| compound | space group | method | result |
|---|---|---|---|
| Al2Gd2S4TeF2 | R-3m | ML-DFT (r2SCAN) | lead of parallel spins over the best other order -2 meV per magnetic atom |
| La2VAu3Si4 | P-4m2 | ML-DFT (r2SCAN) | density 8.76 g/cm³ |
| NdBaNaSi3O9 | P212121 | ML-r²SCAN shifted to the HSE06 gap | birefringence at long wavelengths 0.0101 |
| Ru7Zn8YbSr16O48 | P-42m | ML-DFT (r2SCAN) | states at Fermi level 0.251 per eV per atom |
| Al7BeCa7N7O8 | P21 | ML-DFT (r2SCAN) | estimated least direct gap 3.50 eV |
| Ti2O2N | C2/c | ML-DFT (r2SCAN) | absorption of a small sphere in water (400 to 700 nm) 14.0 μm²/μm³ |
| Ir4FeY2B4 | Fmmm | ML-DFT (r2SCAN) | permittivity at 633 nm (ε2) 23.9 |
| GaInTlU2ScO12 | Ama2 | ML-hybrid DFT (HSE06) | estimated least direct gap 3.28 eV |
| GaWCo2 | Fm-3m | ML-DFT (r2SCAN) | lead of parallel spins over the best other order 75 meV per magnetic atom |
| Ge3TeSeS | P21/m | ML-hybrid DFT (HSE06) | estimated least direct gap with spin-orbit coupling 0.87 eV |
| Ag3GdBr6 | P21/c | ML-r²SCAN+rVV10 | largest atomic moment 7.2 μB |
| Ca3Sr3P2S3O6 | P4/mmm | ML-r²SCAN+SOC | conduction spin splitting 0.0 meV |
| Sr5Y3Si36Pt31 | P-42m | ML-DFT (r2SCAN) | mean interband ε2 from 800 to 2500 nm 18.1 |
| Tc3La2Sr | Cmcm | ML-DFT (r2SCAN) | interband ε2 (2 eV) 22.6 |
| Y2Ru2Al | C2/c | ML-DFT (r2SCAN) | elastic constant (C12) 86 GPa |
| Ag2GeS3 | P21/c | ML-hybrid DFT (HSE06) | estimated band gap with spin-orbit coupling 1.96 eV |